Estimates for ideal, clean interfaces

film of trigonal CaMg2As2(0001) on monoclinic NdCuS2(001) by ML-estimated r²SCAN+rVV10 → interface separation energy 0.6 J m⁻²
Fd-3m MgIn2S4(100) on P42/nmc ZrO2(001) by ML-estimated r²SCAN+rVV10 → interface separation energy 0.7 J m⁻²
film of monoclinic Ni3Sn4(001) on cubic AuZn(111) by ML-estimated r²SCAN+rVV10 → interface separation energy 2 J m⁻²
film of L12 NbIr3(111) on tetragonal FePt(001) by ML-estimated r²SCAN+rVV10 → interface separation energy 5 J m⁻²